## Mn12Ge5 (001) surface (C2/m, no. 12)
ML-r²SCAN results
work function: 4.1 eV

## Ba2V2Se7 (010) surface (P-1, no. 2)
an ML model of the study of adsorption in HSE06 (starting from r2SCAN's structures) results
HSE06 adsorption energy of CO: -0.2 eV

## Sc3HfZr2 (010) surface (Pmmn, no. 59)
ML-r²SCAN results
work function: 3.3 eV

## Al2SbAs (I-42d), F on Sb's site, in the growth that favours it most
ML-r2SCAN+rVV10 with HSE06 band edges results
remark: further charges may be stable
defect formation energy E^f for a mid-gap Fermi level: 2.7 eV

## InBi3S6 (Cmc2_1, no. 36)
ML-r2SCAN+rVV10 results
hole mass: 1.5 m0

## germanium(IV) selenide (Ibam, no. 72), Se-on-Ge antisite defect
ML-HSE results
remark: further charges may be stable
charge-state transition level (+/0) referenced to the VBM: 0.5 eV

## Hg(SCN)2 (C2/m)
ML-r²SCAN results
hole mass: 1.6 m0

## Na2ThP2 (P-3m1, no. 164)
ML-r2SCAN, averaged at 300 K, over all directions results
average effective mass of holes: 1.2 m0

## amorphous Se40S38Sb22
ML-r2SCAN+D3 results
remark: a learned potential made the glass
formation energy per atom (ΔE_f): 0.0 eV per atom

## LaOF(100)/BaBiO3(20-1) heterointerface
ML-r2SCAN+rVV10 with HSE06 band edges results
valence band step from BaBiO3 to LaOF: -2.1 eV

## Rh2Ge on F-terminated diamond(111)
ML-r2SCAN with HSE06 band edges results
remark: this method failed a lab check
E_c − E_F at the interface: 1.0 eV

## BeSiAsP (I2_12_12_1, no. 24), Sb on the As site
ML-HSE results
remark: further charges may be stable
charge-state transition level (+/0) referenced to the VBM: 0.1 eV

## Zr3Bi/a-Al2O3 stack
ML-r²SCAN results
remark: a learned potential made the glass; this method failed a lab check
effective metal work function: 3.7 eV

## Cd3ZnBe2S6 (I-42d)
ML-r2SCAN+rVV10 results
m_e*: 0.24 m0

## β-Al1.25In0.5Ga0.25O3/β-Ga2O3 heterojunction, pseudomorphic on β-Al0.75Ga1.25O3(001)
an ML model of a dielectric-dependent hybrid with spin–orbit coupling results
remark: this method failed a lab check
conduction band step from β-Al1.25In0.5Ga0.25O3 to β-Ga2O3: -0.4 eV

## YPd5Te (P4/mmm)
ML-r²SCAN results
predicted band gap E_g: 0.0 eV

## W4Mo3 (Cm, no. 8)
ML-r2SCAN+rVV10, quasi-harmonic to first order results
direction-averaged linear expansion coefficient α_L(300 K) computed with the r2SCAN functional: 5 ppm/°C

## MgCu2Zn (Fm-3m, no. 225)
ML-r2SCAN, quasi-harmonic to first order results
direction-averaged linear expansion coefficient α_L(300 K) computed with the r2SCAN functional: 21 ppm/°C

## I4/mmm La2O2Te(102) on F-43m ZnTe(110)
ML-r2SCAN+rVV10 results
remark: this method failed a lab check
W_sep: 0.4 J/m^2

## YCd2Sc3Te8 (R-3m)
ML-DD-RSH-CAM with spin-orbit coupling results
predicted band gap E_g: 0.9 eV

## ZrNi2Ga/α-Ga2O3(0001) interface
ML-r²SCAN results
specific interface energy γ_i: -1.1 J/m^2

## InTi2N3 (Pnma), (010) surface
ML-RPBE results
RPBE ΔE_ads(*O): 0.5 eV

## β-InScO3/β-Ga2O3 heterojunction, pseudomorphic on β-Ga2O3(010)
an ML model of a dielectric-dependent hybrid with spin–orbit coupling results
remark: this method failed a lab check
valence band step from β-Ga2O3 to β-InScO3: 0.3 eV

## LiSn4Se8 (C2/m, no. 12), neutral Sn vacancy, Sn-rich limit
ML-r²SCAN results
energy of formation: 1.1 eV

## CaYAlSiO6 (Pc), (010) surface
ML-r²SCAN results
surface energy σ: 1.5 J/m^2

## Y4C5(010) on PbSe(100)
ML-r2SCAN+rVV10 results
remark: this method failed a lab check
W_sep: 1.6 J/m^2

## La3Pt4P2 (C2/m, no. 12), one phosphorus and one platinum atom with their lattice sites swapped, charge: 0
ML-r²SCAN results
close anti-site pair energy: 1.3 eV

## Y3Cu8 (Immm)
ML-r²SCAN results
G: 23 GPa

## Mg0.25Cd0.75S/CdS0.6875Se0.25Te0.0625 heterojunction, pseudomorphic on InP(110)
ML-HSE06 with spin–orbit coupling results
remark: this method failed a lab check
valence band step from CdS0.6875Se0.25Te0.0625 to Cd0.75Mg0.25S: -0.6 eV

## Cr3C2(001) on top of B4C(010)
ML-r2SCAN+rVV10 with HSE06 band edges results
remark: this method failed a lab check
E_c − E_F at the interface: 2.3 eV

## Mg11In13 (131) surface (Cmmm, no. 65)
ML-GGA-PBEsol results
work function: 3.9 eV

## Sb(01-12)/1L-PdS2 junction
ML-r2SCAN+rVV10 results
work of separation without relaxation: 0.4 J/m^2